Within ML-r²SCAN+rVV10, CoSi₂(111)/ML GeSe is found to have an unrelaxed work of separation W_sep of 1.2 J m⁻².
A single arsenic impurity atom in Zr (P6₃/mmc, no. 194) was studied in ML-DFT-r2SCAN, where its heat of solution ΔH_sol from the pure element equals -1.4 eV.
Within ML-r²SCAN+rVV10, the (0001) surface of PbAl2S3 (P-31m) is found to have an ionization potential (IP) of 4.5 eV.
Li₂AuAl (110) (F-43m, no. 216) was studied in ML-DFT-r2SCAN, where its surface energy equals 1.0 J m⁻².
CoAg₂BiPd₂O₈ (P2₁, no. 4) was studied in ML-DFT-HSE06, where its predicted band gap equals 1.4 eV.
Within ML-r²SCAN+rVV10, BaSr₃S₄ (P4/mmm, no. 123) is found to have an effective mass (holes) of 0.9 m₀.
Within ML-DFT-r2SCAN, CsAgSnF₆ (P312, no. 149) is found to have an effective mass of electrons of 0.7 m₀.
Within ML-DFT-r2SCAN, Pt₅Au₇ (Imm2, no. 44) is found to have a formation energy per atom of 0.0 eV atom⁻¹.
KPbBr₃ (Pnma, no. 62) (temperature: 300) was studied in ML-DFT-r2SCAN, where its isotopically pure average lattice thermal conductivity at 300 K (r2SCAN, BTE) equals 0.5 W m-1 K-1.
an In₀.₁₂₅Ga₀.₈₇₅As/GaAs₀.₃₇₅Sb₀.₆₂₅ heterostructure, (001) orientation, at the in-plane lattice constant of InAs₀.₉₃₇₅P₀.₀₆₂₅ was studied in ML-HSE06 with spin–orbit coupling (remark: this method failed a lab check), where its VBO (In₀.₁₂₅Ga₀.₈₇₅As − GaAs₀.₃₇₅Sb₀.₆₂₅) equals -0.2 eV.
I-43d Cu15Si4(110) on F-43m CdSe(110) was studied in ML-r²SCAN+rVV10 (remark: this method failed a lab check), where its ideal work of separation equals 1.3 J m⁻².
SiAs₂Te₄ (100) (P4₂/m, no. 84) was studied in ML-r²SCAN+rVV10, where its ionization potential (IP) equals 5.0 eV.
Ba0.5Pb0.5HfO3/LaScO3 on BaSnO3(001) was studied in an ML model of a dielectric-dependent hybrid with spin–orbit coupling (remark: this method failed a lab check), where its CBO (LaScO₃ − Ba₀.₅Pb₀.₅HfO₃) equals 1.3 eV.
Within ML-DFT-HSE06, ZnNiPtO₄ (P4₁22, no. 91) is found to have a predicted band gap of 3.1 eV.
CrPt₃Zn₂ (Cmmm, no. 65) was studied in ML-DFT-r2SCAN, where its modulus of elasticity in shear equals 80 GPa.
CaYIr6B4 (Pmmm) was studied in ML-DFT-PBEsol, where its room-temperature resistivity equals 30 μΩ-cm.
Within ML-r²SCAN+rVV10, Ti₃Ru₃As₂P (20-21) (P-62m, no. 189) is found to have a surface energy of 2.0 J m⁻².
ScAlSi (Cmcm, no. 63) was studied in ML-DFT-r2SCAN, where its bulk elastic modulus equals 100 GPa.
Ga vacancy (V(Ga)) diffusion in Ga₅C₃N (P6₃mc, no. 186) (ion charge: 3, path: the easiest) was studied in ML-r²SCAN on a learned potential's paths, where its activation energy for migration equals 1.4 eV.
Within ML-DFT-r2SCAN, Be₂Ga₇Ag₃Ru₂ (P4/mbm, no. 127) is found to have a formation energy per atom of -0.1 eV atom⁻¹.
glassy Si₀.₅₅La₀.₃₇Mg₀.₀₈Ox was studied in ML-DFT-HSE06 (remark: a learned potential made the glass), where its predicted bandgap energy with band tails included equals 5.8 eV.
β-In0.25Ga1.75O3/β-AlIn0.5Ga0.5O3 on β-Al1.25In0.25Ga0.5O3(−201) was studied in an ML model of a dielectric-dependent hybrid with spin–orbit coupling (remark: this method failed a lab check), where its VBO (β-In₀.₂₅Ga₁.₇₅O₃ − β-AlIn₀.₅Ga₀.₅O₃) equals -0.1 eV.
Within ML-r²SCAN+U, Ba₂CuWO₆ (C2/m, no. 12) (remark: without LO-TO splitting) is found to have a highest-frequency Γ mode without LO–TO splitting of 837 1/cm.
glassy silicon lanthanum oxynitride (Si₀.₈La₀.₂O₁.₀₁N₀.₅₉₃) was studied in ML-r²SCAN+rVV10 (remark: a learned potential made the glass), where its formation energy relative to the pure elements equals -2.4 eV atom⁻¹.
Within ML-HSE06 with spin–orbit coupling, an Al₀.₁₈₇₅Ga₀.₈₁₂₅As₀.₆₂₅P₀.₃₇₅/In₀.₀₆₂₅Al₀.₈₇₅Ga₀.₀₆₂₅As heterostructure, (001) orientation, at the in-plane lattice constant of GaAs (remark: this method failed a lab check) is found to have a VBO (Al₀.₁₈₇₅Ga₀.₈₁₂₅As₀.₆₂₅P₀.₃₇₅ − In₀.₀₆₂₅Al₀.₈₇₅Ga₀.₀₆₂₅As) of 0.2 eV.
Within ML-PBEsol+U, TlAlSiO₄ (P2₁/c, no. 14) is found to have an electronic dielectric constant of 3.3.
Within ML-r²SCAN with HSE06 band edges, the 4H-SiC(000-1)/RuO₂ interface (remark: this method failed a lab check) is found to have a barrier height Φ_Bn of 2.0 eV.
the diamond(111)/La₃Sn₇ interface was studied in ML-r²SCAN with HSE06 band edges (remark: this method failed a lab check), where its barrier height Φ_Bn equals 4.1 eV.
Sc₃SiTe₂ (I4/mmm, no. 139) was studied in ML-PBEsol with spin–orbit coupling, where its room-temperature resistivity equals 29 μΩ-cm.
Within ML-DFT-r2SCAN, a solid solution of zirconium in tantalum at a temperature of 800 K is found to have a free energy of grain boundary segregation of -0.5 eV.
Within ML-DFT-r2SCAN, the ZnSe(110)/Hf₅Sn₃ interface is found to have an interface energy of 0.0 J m⁻².